Estimates for ideal, clean interfaces

[estimated r²SCAN+rVV10] BaCu2S2(100) grown on ThO2(111): work of separation = 1 J/m²
[estimated r²SCAN+rVV10] Pbcm PbO(100) on R-3m Ba2PCl(0001): work of separation = 0.2 J/m²
[estimated r²SCAN+rVV10] LaMg3(111) grown on Ta3B2(100): work of separation = 3.1 J/m²
[estimated r²SCAN+rVV10] body-centered cubic W(100) grown on NiAl(110): work of separation = 4.2 J/m²
[estimated r²SCAN+rVV10] LiI(110) grown on BaPbO3(121): work of separation = 0.8 J/m²
[estimated r²SCAN+rVV10] Y2C(0001) grown on RbLaO2(0001) (remark: this method failed a lab check: work of separation): work of separation = 0.3 J/m²
[estimated r²SCAN+rVV10] Mo3Te4(01-12) grown on Th2N2Te(101) (remark: this method failed a lab check: work of separation): work of separation = 0.6 J/m²
[estimated r²SCAN+rVV10] Zr(10-11) grown on ThS2(100) (remark: this method failed a lab check: work of separation): work of separation = 2.3 J/m²
[estimated r²SCAN+rVV10] NiGe(101) grown on BaCu2O2(101) (remark: this method failed a lab check: work of separation): work of separation = 1 J/m²
[estimated r²SCAN+rVV10] WS2(0001) grown on Bi2Te2Se(0001): work of separation = 0.3 J/m²
[estimated r²SCAN+rVV10] ScAl3(100) grown on YSi(111): work of separation = 2.1 J/m²
[estimated r²SCAN+rVV10] P21/m Bi2In4S9(001) on F-43m BeTe(110): work of separation = 0.9 J/m²
[estimated r²SCAN+rVV10] HfSi(210) grown on NbAs(001): work of separation = 3.6 J/m²
[estimated r²SCAN+rVV10] LiGa(111) grown on ZnTe(111)A (remark: this method failed a lab check: work of separation): work of separation = 1 J/m²
[estimated r²SCAN+rVV10] Rb2S(110) grown on YNiSb(110): work of separation = 1 J/m²
[estimated r²SCAN+rVV10] YRh2(100) grown on CaWO4(001) (remark: this method failed a lab check: work of separation): work of separation = 1.6 J/m²